{"formula": "cubic GaSb(100)/W(100) [Im3̄m] interface, fit 3", "xc": "ML-r2SCAN+rVV10", "remark": "this method failed a lab check", "separation work [J/m^2]": 3.7}
{"formula": "non-crystalline GeSbTeSe (atomic ratio Ge:Sb:Te:Se = 28:10:49:13)", "xc": "ML-r2SCAN+rVV10", "remark": "a learned potential made the glass", "energy of formation [eV atom⁻¹]": 0.0}